Output of a DFT surrogate for real and hypothetical materials (not first-principles results):

Crystal, Space group, System, Method, Remark, Result
monolayer GaS on Ir(110), -, -, ML-r2SCAN+rVV10 with HSE06 band edges, this method failed a lab check, n-type barrier height 0.93 eV
TiYNa2BaB3O10, No. 11, -, ML-r²SCAN, -, estimated VBM–CBM gap 3.42 eV
junction between K0.5Na0.5Ta0.25Nb0.75O3 and Ca0.5Ba0.5SnO3 on a (001) Ba0.5Sr0.5TiO3 substrate, -, -, an ML model of a dielectric-dependent hybrid+SOC, this method failed a lab check, valence band lineup (first layer measured from the second layer) 0.63 eV
Li4TaNb3O12, R3, "Li migration by the vacancy mechanism, charge: 1, path: the easiest", ML-r2SCAN on a learned potential's paths, -, migration barrier Em 1.26 eV
Pt(111) on ThO2(111) (fluorite structure), -, -, ML-r2SCAN+rVV10, this method failed a lab check, work of separation W_sep 1.32 J/m²
Ca4Te2Ru3SeS7, No. 5, -, ML-r2SCAN+rVV10, -, estimated VBM–CBM gap 0.58 eV
Ni with Zr in solid solution (750 K), -, -, ML-r²SCAN, -, grain boundary segregation free energy -1.12 eV
MnFe2WO8, Cmmm, -, ML-r2SCAN+U and HSE06, -, static εr 47.9
glassy GeSiTeSe (atomic ratio Ge:Si:Te:Se = 9:12:11:68), -, -, ML-r2SCAN+D3, a learned potential made the glass, ΔE_form -0.16 eV/atom
NbZrSe4, No. 12, -, ML-r2SCAN+rVV10, -, free-carrier plasma frequency 3.35 eV
Ca2ThO4, Pbam, (101) surface, ML-r²SCAN, -, γ_surf 1.02 J/m²
AgGeBiPo, No. 24, (112) facet, ML-RPBE, -, ΔE_H (RPBE) 0.15 eV